Calculated results with some random noise added

Within approximate HSE06, Ru_i migration in zircon-type ZrSiO4 (I4_1/amd, no. 141) (doubly positive) (remark: At the highest saddle the closed shell isn't the lowest electronic state; If the spin changes on the way, to 2 unpaired electrons, the barrier in r2SCAN could be as low as 1.82 eV; If the spin changes on the way, to 2 unpaired electrons, the barrier in HSE06 could be as low as 1.93 eV) is found to have a [0 0 1] migration barrier of 1.98 eV.

A Ga vacancy neighboring Ga-site B in zinc blende GaAs was studied in approximate HSE06 (remark: B_Ga–v_Ga can rearrange into a lower defect; v_Ga can rearrange into a lower defect), where its association energy for (B_Ga-V_Ga)× formed from B_Ga× + V_Ga× (energy released on pairing) equals -0.07 eV.

Within approximate HSE06, Si-site Mg neighboring Si-site Mg in beta-Si3N4 (remark: the host may rearrange around Mg_Si–Mg_Si(0)) is found to have an association energy for (Mg_Si-Mg_Si)× formed from Mg_Si× + Mg_Si× (energy released on pairing) of 2.07 eV.

Within approximate HSE06, Zr-site Hf neighboring O-site F in monoclinic ZrO2 (P2_1/c, no. 14) is found to have an association energy for (F_O-Hf_Zr)× formed from F_O× + Hf_Zr× (energy released on pairing) of 0.1 eV.